Estimated by a model fitted to DFT

ML-r2SCAN+rVV10 run on Pnma ZrPtGe(100) on Pnma PtGe(001) finished: work of separation = 3.34 J/m²
ML-r2SCAN+rVV10 run on Fm-3m ScS(100) on Pnma IrSi(011) finished: work of separation = 2.13 J/m²
ML-r2SCAN+rVV10 run on cubic CoSi2(111) deposited on L12 Ni3Si(111) finished: work of separation = 3.52 J/m²
ML-r2SCAN+rVV10 run on cubic V3Ge(110) deposited on cubic VFeSb(110) (remark: this method failed a lab check: work of separation) finished: work of separation = 4.06 J/m²
ML-r2SCAN+rVV10 run on tetragonal Hf2Ge(112) deposited on rhombohedral Pt2Te3(0001) finished: work of separation = 1.93 J/m²
ML-r2SCAN+rVV10 run on I4/mmm In(110) on P42/mnm SnO2(100) (remark: this method failed a lab check: work of separation) finished: work of separation = 1.01 J/m²
ML-r2SCAN+rVV10 run on CuZn(110) on Y2Si2O7(110) (thortveitite structure) (remark: this method failed a lab check: a work of adhesion's change between two substrates) finished: work of separation = 0.85 J/m²
ML-r2SCAN+rVV10 run on hexagonal Zn(0001) deposited on rhombohedral Sb2TeSe2(0001) (remark: this method failed a lab check: work of separation) finished: work of separation = 0.4 J/m²
ML-r2SCAN+rVV10 run on hexagonal ScTe(10-11) deposited on hexagonal WC(10-10) finished: work of separation = 2.55 J/m²
ML-r2SCAN+rVV10 run on hexagonal Y5Ge3(10-10) deposited on cubic LaMg2(110) finished: work of separation = 2.35 J/m²
ML-r2SCAN+rVV10 run on body-centered cubic Na(110) deposited on rhombohedral NaErS2(0001) (remark: this method failed a lab check: work of separation) finished: work of separation = 0.63 J/m²
ML-r2SCAN+rVV10 run on cubic CuI(110) deposited on tetragonal CdSnAs2(110) finished: work of separation = 0.81 J/m²
ML-r2SCAN+rVV10 run on P21/c Bi2O3(10-1) on Fm-3m YN(100) finished: work of separation = 0.56 J/m²
ML-r2SCAN+rVV10 run on Fm-3m Ni(111) on Fm-3m YSb(100) finished: work of separation = 2.42 J/m²
ML-r2SCAN+rVV10 run on tetragonal Ta2Si(112) deposited on rhombohedral LiPb(11-20) finished: work of separation = 2.06 J/m²
ML-r2SCAN+rVV10 run on orthorhombic ZrTe5(010) deposited on rhombohedral RbTmO2(0001) (remark: this method failed a lab check: work of separation) finished: work of separation = 0.34 J/m²
ML-r2SCAN+rVV10 run on body-centered cubic V(100) deposited on orthorhombic Rh2O3(100) (remark: this method failed a lab check: work of separation) finished: work of separation = 4.58 J/m²
ML-r2SCAN+rVV10 run on cubic Cs2TeBr6(111) deposited on rhombohedral TlErS2(0001) finished: work of separation = 0.19 J/m²
ML-r2SCAN+rVV10 run on P21/c MoO2(010) on Fm-3m SrCl2(111) (remark: this method failed a lab check: work of separation) finished: work of separation = 0.6 J/m²
ML-r2SCAN+rVV10 run on TiSi2(111) (C49 structure)–Al(001) interface (remark: this method has passed no lab check, and failed one on pairs that react) finished: work of separation = 1.9 J/m²
ML-r2SCAN+rVV10 run on cubic ZrRu(100) deposited on CrB-type TaB(010) finished: work of separation = 7.39 J/m²
ML-r2SCAN+rVV10 run on C(001) (diamond structure)–Cu3Au(111) interface (remark: this method failed its lab check) finished: work of separation = 2.32 J/m²
ML-r2SCAN+rVV10 run on face-centered cubic Al(110) deposited on tetragonal CuInSe2(110) (remark: this method failed a lab check: work of separation) finished: work of separation = 1.01 J/m²
ML-r2SCAN+rVV10 run on orthorhombic Ag2SeO4(001) deposited on cubic ZrO2(111) finished: work of separation = 1.24 J/m²
ML-r2SCAN+rVV10 run on P-3m1 PtTe2(0001) on Pm-3m BaMoO3(100) finished: work of separation = 0.89 J/m²
ML-r2SCAN+rVV10 run on hexagonal Zr(0001) deposited on orthorhombic AlGaN2(100) [wurtzite (11-20)] (remark: this method failed a lab check: work of separation) finished: work of separation = 3.27 J/m²
ML-r2SCAN+rVV10 run on L12 PaIr3(100) deposited on hexagonal WC(11-20) finished: work of separation = 4.75 J/m²
ML-r2SCAN+rVV10 run on Mo(110) on TiC(110) (rock salt structure) (remark: this method has passed no lab check, and failed one on pairs that react) finished: work of separation = 5.23 J/m²
ML-r2SCAN+rVV10 run on 3R-CuCrO2(01-12) deposited on tetragonal Ba2SnO4(001) finished: work of separation = 0.89 J/m²
ML-r2SCAN+rVV10 run on P3121 IrGe4(0001) on Fm-3m NdTe(100) finished: work of separation = 1.59 J/m²
ML-r2SCAN+rVV10 run on P63/mmc VP(10-10) on Pm-3m PaIr3(110) finished: work of separation = 3.9 J/m²
ML-r2SCAN+rVV10 run on P63/mmc Co(0001) on Pmna PdP2O6(210) (remark: this method failed a lab check: work of separation) finished: work of separation = 1.37 J/m²